Predictions of a model fitted to DFT for known or invented materials

1. ordered In$_{0.25}$Ga$_{0.75}$C in Cm, No. 8, temp. 300 K: ML-r²SCAN lattice thermal conductivity at a grain size of 100 nm 16.1 W/(m K)
2. CuTi$_{4}$V$_{7}$O$_{28}$ in P1, No. 1: ML-r²SCAN combined IR intensity of all vibrational modes 48618 km/mol
3. Ra$_{4}$Sr$_{8}$Te$_{9}$O$_{3}$ in Pbam, No. 55: ML-HSE06 optical anisotropy Δn 0.039
4. Nb$_{12}$HgSb$_{2}$Te$_{16}$Se in P$\bar{3}$, No. 147: ML-r²SCAN density of states at the Fermi level 0.338 per eV per atom
5. MnIrB$_{2}$ in Amm2, No. 38: ML-r²SCAN θ$_{Debye}$ 517 K
6. Rb4CdInF9 in R-3c: ML-r2SCAN shifted to the HSE06 gap lowest photon energy with direct absorption coefficient α$_{dir}$ ≥ 1 μm⁻¹ 7.26 eV
7. SeCu6O8 in C2221: ML-r²SCAN vib. free energy (100 K) 60.7 meV/atom
8. CrMn$_{3}$(NO$_{4}$)$_{6}$ in Pmmn, No. 59: ML-r2SCAN shifted to the HSE06 gap optical birefringence at 589 nm 0.197